Learned estimates of DFT results:

Crystal, Symmetry, System, Theory, Remark, Result
HfPd3 on Ga2AsP(001), -, -, ML-DFT (r2SCAN), -, interfacial energy 1.2 J/m^2
non-crystalline Si0.74Y0.14Ta0.12O1.99, -, -, ML-DFT (r2SCAN), a learned potential made the glass, formation energy per atom -3.0 eV atom⁻¹
Sc2Ba2O5, "Ima2, No. 46", "neutral vacant oxygen site, O-rich", ML-DFT (r2SCAN), -, E_form 6.2 eV
LiCd5O7H6F5(0 2 1), "Pm, No. 6", -, ML-r2SCAN+rVV10, -, γ_surf 0.7 J/m^2
NaAl(CO3)(OH)2 (sodium aluminum hydroxycarbonate), "Imma, No. 74", -, ML-DFT (r2SCAN), -, static dielectric constant ε_0 5.8
BeSb2, "P4_12_12, No. 92", -, ML-DFT (r2SCAN), -, predicted E_gap 1.0 eV
S solute in hcp Co at 850 K, -, -, ML-DFT (r2SCAN), -, GB segregation free energy -0.9 eV
P63/mmc AgCoO2(0001) on P63/mmc MoS2(0001), -, -, ML-r2SCAN+rVV10 with HSE06 band edges, -, valence-band edge of AgCoO2 above that of MoS2 -0.2 eV
In16O15N, I-43m, -, ML-DFT (r2SCAN), -, K_0 94 GPa
InP/AlAs0.4375Sb0.5625 on InAs(001), -, -, ML-HSE06 with spin–orbit coupling, this method failed a lab check, conduction-band edge of AlAs0.4375Sb0.5625 above that of InP 0.7 eV
Ti2Ni5(3 0 -1), "C2/c, No. 15", -, ML-r2SCAN+rVV10, -, γ_surf 2.7 J/m^2
"silicon(111)/HfAu interface, with segregated Er", -, -, ML-r2SCAN with HSE06 band edges, this method failed a lab check; 4f levels left out, Schottky barrier Φ_n 0.3 eV
a-Zr0.9Si0.1O2/InGaP2, -, -, ML-r2SCAN with hybrid band edges, a learned potential made the glass; this method failed a lab check, electron injection barrier 1.6 eV
"interface between crystalline IrZrC2 and a-Al2O3, with 4.5 O/nm² at the interface", -, -, ML-DFT (r2SCAN), a learned potential made the glass, unrelaxed interfacial separation energy per unit area 2.5 J/m^2
Ir4TiHf, "F-43m, No. 216", -, ML-DFT (r2SCAN), -, electron-phonon resistivity at 300 K 76 uOhm cm
spinel trizirconium tetranitride, -, substitutional manganese impurity at the zirconium site, ML-hybrid DFT (HSE06), further charges may be stable, transition level ε(0/-) measured from the VBM 0.9 eV
In26WLiP26, "F-43m, No. 216", -, ML-r2SCAN+rVV10, without LO-TO splitting, top zone-centre optical mode 368 cm-1
WMgHoLiN4, "Pc, No. 7", copper interstitial, "an ML model of the study of a defect (r2SCAN, against HSE06's band edges)", further charges may be stable, mid-gap defect formation energy in the most favourable chemical-potential limit 2.1 eV
Tl4SnBi2Ru2O15, P-1, -, ML-DFT (r2SCAN), -, E_form -1.1 eV atom⁻¹
Al2S3 (aluminium sulphide), "C2/m, No. 12", (2 0 -1) face, ML-RPBE, -, DFT-RPBE CO adsorption energy -0.2 eV
Te3AlBi4(0001), "R-3m, No. 166", -, ML-r2SCAN+rVV10, -, γ_surf 0.2 J/m^2
NdIn7GaCu4, C222, (221) surface, ML-DFT (r2SCAN), -, γ_surf 0.8 J/m^2
PaRbAs2, "I4/mmm, No. 139", -, ML-r2SCAN+rVV10, -, E_form -0.9 eV atom⁻¹
RbSnPS4, P21/m, "(10-1) surface, from the bulk band edges", ML-hybrid DFT (HSE06), -, VBM depth below vacuum 5.2 eV